# Estimates from a network trained on simulations for materials that may not exist (not first-principles results)

We ran ML-r2SCAN on LaPtFe₄ in F4̄3m and found that its unscreened plasma frequency is 3.15 eV.